Se$_{44}$Ge$_{38}$Sb$_{12}$Sn$_6$ glass by ML-r²SCAN+rVV10 (remark: a learned potential made the glass) -> density 5.11 g/cc
MgO-Ga$_2$O$_3$ glass (molar ratio 79.5:20.5) by ML-r²SCAN+rVV10 (remark: a learned potential made the glass) -> density 3.85 g/cc
In$_{0.81}$Si$_{0.12}$B$_{0.07}$O$_{0.95}$N$_{0.41}$ glass by ML-r²SCAN+rVV10 (remark: a learned potential made the glass) -> density 6.23 g/cc
BaO-Al$_2$O$_3$-CaO-SiO$_2$ glass (molar ratio 43.3:17:22.2:17.5) by ML-r²SCAN+rVV10 (remark: a learned potential made the glass) -> density 4.07 g/cc